Estimates from a network trained on simulations for possibly hypothetical materials (not simulated directly):

We ran ML-r²SCAN+rVV10 on the neutral point defect V_Cu in SrWCuSe3 [No. 11] (copper chemical potential at its upper limit) and found that its formation energy of the unrelaxed defect is 0.478 eV.
We ran ML-r2SCAN on a neutral Si vacancy in SrIr2GaSi [I4mm] (Si-rich) and found that its formation energy of the unrelaxed defect is 4.55 eV.
When the neutral point defect V_S in Sn3S4 [No. 148] (sulfur chemical potential at its upper limit) is calculated with ML-r2SCAN, the formation energy of the unrelaxed defect is 2.17 eV.
When a neutral Rb vacancy in Rb3Th4Al3Mo9As9 [Pmmm] (Rb-rich) is calculated with ML-r²SCAN+rVV10, the formation energy of the unrelaxed defect is 1.35 eV.
We ran ML-r2SCAN on a neutral F vacancy in Li2AlF5 [Cmcm] (F-rich) and found that its formation energy of the unrelaxed defect is 7.4 eV.
When a neutral Co vacancy in La2U3Co3Sn2Se11 [Pnma] (Co-rich) is calculated with ML-r2SCAN, the formation energy of the unrelaxed defect is 0.64 eV.
When a neutral Mg vacancy in MgGa2Te4 [I-4] (Mg-rich) is calculated with ML-r²SCAN+rVV10, the formation energy of the unrelaxed defect is 3.84 eV.
When the neutral point defect V_La in LaB2 [No. 191] (lanthanum chemical potential at its upper limit) is calculated with ML-r2SCAN, the formation energy of the unrelaxed defect is 3.80 eV.
We ran ML-r2SCAN on the neutral point defect V_Nb in Ra2InNbO6 [No. 225] (niobium chemical potential at its upper limit) and found that its formation energy of the unrelaxed defect is 19.3 eV.
We ran ML-r2SCAN on the neutral point defect V_O in Y6WO12 [No. 148] (oxygen chemical potential at its upper limit) and found that its formation energy of the unrelaxed defect is 6.6 eV.
We ran ML-r2SCAN on the neutral point defect V_B in Mo3B2 [No. 127] (boron chemical potential at its upper limit) and found that its formation energy of the unrelaxed defect is 1.36 eV.
We ran ML-r2SCAN on the neutral point defect V_Y in YMo4B4 [No. 137] (yttrium chemical potential at its upper limit) and found that its formation energy of the unrelaxed defect is 4.52 eV.